Properties predicted by machine learning for materials that may not exist.

formula & symmetry & system & functional & remark & result \\
\hline
rubidium uranium oxide (RbU3O9) & Cmmm & (1 3 1) face & an ML model of the study of adsorption in HSE06+D4 (starting from r2SCAN's structures) & - & ΔE_ads(CO) at the HSE06-D4 level -0.5 eV \\
BaAl9GePt6 & Cmcm & - & ML-r2SCAN & - & compression modulus 119 GPa \\
Sr2FeO3Br & P4/nmm & - & ML-HSE06 & - & high-frequency dielectric constant 4.0 \\
KNbIn2Si6N12 & P-62m & - & ML-r2SCAN & - & ΔE_f -1.0 eV atom⁻¹ \\
copper indium aluminum selenide (Cu2InAlSe4) & I-4 & - & ML-HSE06 & - & estimated energy band gap 1.5 eV \\
HgGaInAs2P2 & P4_2/m & at 300 kelvin & ML-r2SCAN & - & lattice thermal conductivity without isotope scattering 2.0 W/(m·K) \\
Be6Cd3Po2Te10 & P21/c & - & ML-r2SCAN & - & r2SCAN high-frequency relative permittivity 8 \\
GaAsSb (12.5% Sb)/InAs heterojunction on a (001) GaP substrate & - & - & ML-HSE06 + SOC & this method failed a lab check & E_v(first layer) - E_v(second layer) -0.1 eV \\
amorphous Hf37Al24Zr24Ti15 oxide & - & - & ML-r2SCAN+rVV10 & a learned potential made the glass & density (d) 6.4 g cm⁻³ \\
NiAs2(010) [Pnnm] covered by cubic TlCl(110) & - & - & ML-r2SCAN+rVV10 with HSE06 band edges & - & E_v(film) - E_v(substrate) -1.1 eV \\
intermetallic Sc2Ba3Au2Zn & P-4m2 & - & ML-r2SCAN & - & plasma energy ħω_p 2.5 eV \\
Ca0.5Pb0.5Hf0.5Ti0.5O3/SrHf0.75Ti0.25O3 on KTaO3(001) & - & - & an ML model of a dielectric-dependent hybrid + SOC & this method failed a lab check & E_c(second layer) - E_c(first layer) 0.2 eV \\